| Crystal | Symmetry | System | Theory | Result |
|---|---|---|---|---|
| Ge1 In1 Sc2 Te4 | #63 | - | ML-r2SCAN meta-GGA | G 19.5 GPa |
| ZrSe3 | P21/m | - | ML-r2SCAN meta-GGA | mh* 0.66 mₑ |
| Ba5Ru2O10 | P63/mmc | (10-11) surface, from the bulk band edges | ML-r2SCAN meta-GGA | ionization potential 3.48 eV |
| 1L PbI2 in contact with Pb(111) | - | - | ML-r²SCAN+rVV10 | ideal work of separation (unrelaxed) 0.25 J/m^2 |